Estimated by a model fitted to DFT

Calculations on Pnma Ni2Ge(100) on R-3m BaGeF6(10-10) with ML-r2SCAN+rVV10 (remark: this method failed a lab check: work of separation) yield an ideal work of separation (W_sep) of 0.48 J/m2.
Calculations on CoGe(001) with a Dy(0001) overlayer with ML-r2SCAN+rVV10 yield an ideal work of separation (W_sep) of 3.79 J/m2.
With ML-r2SCAN+rVV10, we obtain for P-3m1 HfS2(0001) on P-3m1 Ac2O3(0001) an ideal work of separation (W_sep) of 1.02 J/m2.
Calculations on SnO2(100) with a Zn(0001) overlayer with ML-r2SCAN+rVV10 (remark: this method failed a lab check: work of separation) yield an ideal work of separation (W_sep) of 0.89 J/m2.
Calculations on Co2MnSi(110) with a Zr5Te4(110) overlayer with ML-r2SCAN+rVV10 yield an ideal work of separation (W_sep) of 1.86 J/m2.
Calculations on WN(10-10) with an Y5Si3(0001) overlayer with ML-r2SCAN+rVV10 yield an ideal work of separation (W_sep) of 2.1 J/m2.
With ML-r2SCAN+rVV10, we obtain for cubic PbTiO3(110) with a NbSe3(001) overlayer (remark: this method failed a lab check: work of separation) an ideal work of separation (W_sep) of 0.61 J/m2.
Calculations on CoAl(110) on Ta2O5(100) (B-type pentoxide structure) with ML-r2SCAN+rVV10 (remark: this method failed a lab check: a work of adhesion's change between two substrates) yield a separation work of 1.24 J/m2.
With ML-r2SCAN+rVV10, we obtain for Sb2S3(100) with a KLaO2(10-14) overlayer an ideal work of separation (W_sep) of 0.4 J/m2.
With ML-r2SCAN+rVV10, we obtain for monoclinic MoO2(010) with an YPt2(111) overlayer an ideal work of separation (W_sep) of 3.46 J/m2.
Calculations on Ti2N(110) with a Mo3Te4(10-11) overlayer with ML-r2SCAN+rVV10 yield an ideal work of separation (W_sep) of 2.46 J/m2.
Calculations on InP(110) with a TiSi(110) overlayer with ML-r2SCAN+rVV10 (remark: this method failed a lab check: work of separation) yield an ideal work of separation (W_sep) of 1.53 J/m2.
Calculations on Pm-3m Ni3Si(111) on P63/mmc Na3P(0001) with ML-r2SCAN+rVV10 (remark: this method failed a lab check: work of separation) yield an ideal work of separation (W_sep) of 0.9 J/m2.
With ML-r2SCAN+rVV10, we obtain for hexagonal NbN(10-11) with a PtSb(10-10) overlayer an ideal work of separation (W_sep) of 2.29 J/m2.
With ML-r2SCAN+rVV10, we obtain for Fm-3m Pt(111) on Cmcm YGe(111) an ideal work of separation (W_sep) of 3.67 J/m2.
Calculations on Ru2Si(010) with a TiGa3(001) overlayer with ML-r2SCAN+rVV10 yield an ideal work of separation (W_sep) of 4.18 J/m2.